Rough figures, taken from calculations and perturbed at random.

Within the approximate r²SCAN approximation, the change in the band offsets of Al₀.₂₅Ga₀.₇₅N relative to GaN for substitutional Fe on the Al or Ga site at the Al₀.₂₅Ga₀.₇₅N/GaN(0001) heterointerface (2.85×10¹⁴ cm⁻²) takes the value about 0.01 eV.
This section concerns tin occupying germanium or silicon sites at the interface of silicon grown on (001)-oriented Si₀.₇₅Ge₀.₂₅ (1.66×10¹⁴ cm⁻²) (remark: the alloy is an ordered stand-in), whose change in band lineup (Si minus Si₀.₇₅Ge₀.₂₅) in approximate HSE is 0.0 eV.
For antimony occupying the nitrogen site at the boundary between the Al₀.₂₅Ga₀.₇₅N layer and the underlying GaN(0001) (2.85×10¹⁴ cm⁻²), approximate HSE gives the change in the band offsets of Al₀.₂₅Ga₀.₇₅N relative to GaN as -0.12 eV.
Estimated change in the band offsets of In₀.₅Al₀.₅As relative to In₀.₅Ga₀.₅As for B in place of Al, Ga or In at the interface of In0.5Al0.5As on In0.5Ga0.5As(001) (0.72×10¹⁴ per cm²) (approximate r²SCAN): about 0.0 eV.
